Estimated by a model fitted to DFT

{"formula": "diamond cubic Si", "case": "nearest-neighbor pair of a fluorine atom at an interstitial site and a cobalt interstitial", "xc": "surrogate HSE06", "binding energy of the 0 complex [eV]": 0.95}